Rough figures, taken from calculations and perturbed at random

Task: estimate the approximate HSE06 result for C in place of one O atom in α-Al2O3.
Answer: +2/0 level, VBM-referenced 2.93 eV

Task: estimate the approximate HSE06 result for Sr on the Hf sublattice as a nearest neighbour of the Al-on-Hf substitution in monoclinic HfO2 (remark: the host may rearrange around Al_Hf–Sr_Hf(+1); a lower state of Al_Hf–Sr_Hf(+1) may be missing; the host may rearrange around Al_Hf–Sr_Hf(0)).
Answer: +1/0 thermodynamic level (from VBM) 0.45 eV

Task: estimate the approximate HSE06 result for interstitial Cl immediately neighbouring one Sn atom in place of a host Si atom in silicon (remark: at or just beyond a band edge in HSE06).
Answer: energy of the 0/-1 transition above the valence band top 0.81 eV